Surrogate-model predictions

At the ML-predicted r2SCAN+rVV10 level, bcc Ta(100) deposited on tetragonal BaZrN<sub>2</sub>(001) (remark: this method failed a lab check: work of separation) shows a work of separation of 1.5 J m⁻². At the ML-predicted r2SCAN+rVV10 level, α-BiNbO<sub>4</sub>(010) deposited on rhombohedral Ba<sub>3</sub>As<sub>2</sub>O<sub>8</sub>(0001) shows a work of separation of 0.74 J m⁻². At the ML-predicted r2SCAN+rVV10 level, P-3m1 HfS2(0001) on I4/mmm Li2CN2(101) shows a work of separation of 0.38 J m⁻². According to ML-predicted r2SCAN+rVV10, In(101) on Ta2O5(110) (B-type pentoxide structure) (remark: this method failed a lab check: a work of adhesion's change between two substrates) has a work of separation of 0.82 J m⁻². According to ML-predicted r2SCAN+rVV10, P63/mmc NbSe2(0001) on R-3m Sr2NI(0001) (remark: this method failed a lab check: work of separation) has a work of separation of 0.17 J m⁻². According to ML-predicted r2SCAN+rVV10, hexagonal YB<sub>2</sub>(10-11) deposited on tetragonal MoSi<sub>2</sub>(001) has a work of separation of 2.73 J m⁻². According to ML-predicted r2SCAN+rVV10, Pa-3 PdAs2(110) on Pnnm FeSe2(010) (remark: this method failed a lab check: work of separation) has a work of separation of 1.33 J m⁻². According to ML-predicted r2SCAN+rVV10, Ga(010) on HfGeO<sub>4</sub>(001) (remark: this method failed a lab check: a work of adhesion's change between two substrates) has a work of separation of 0.71 J m⁻². According to ML-predicted r2SCAN+rVV10, L12 ThRh<sub>3</sub>(110) deposited on triclinic Nb<sub>2</sub>Se<sub>9</sub>(001) (remark: this method failed a lab check: work of separation) has a work of separation of 2.34 J m⁻². At the ML-predicted r2SCAN+rVV10 level, orthorhombic YGe(010) deposited on cubic Ag<sub>2</sub>O(110) (remark: this method failed a lab check: work of separation) shows a work of separation of 3.82 J m⁻². According to ML-predicted r2SCAN+rVV10, monoclinic HfZrO<sub>4</sub>(001) [ferroelectric hafnia (100)] deposited on monoclinic ScTaO<sub>4</sub>(010) has a work of separation of 2.56 J m⁻². According to ML-predicted r2SCAN+rVV10, hexagonal Nb<sub>4</sub>AlC<sub>3</sub>(0001) deposited on hexagonal LaZn<sub>5</sub>(0001) has a work of separation of 4 J m⁻². At the ML-predicted r2SCAN+rVV10 level, bcc Ta(110) deposited on orthorhombic Cr<sub>3</sub>C<sub>2</sub>(001) shows a work of separation of 5.78 J m⁻². According to ML-predicted r2SCAN+rVV10, cubic TiN(100) deposited on hexagonal YGa<sub>2</sub>(0001) has a work of separation of 1.65 J m⁻². According to ML-predicted r2SCAN+rVV10, orthorhombic CuTe(001) deposited on hexagonal YGa<sub>2</sub>(11-20) has a work of separation of 0.87 J m⁻². At the ML-predicted r2SCAN+rVV10 level, rhombohedral Bi<sub>3</sub>Se<sub>4</sub>(0001) deposited on orthorhombic Ni<sub>2</sub>Ge(100) shows a work of separation of 1.3 J m⁻².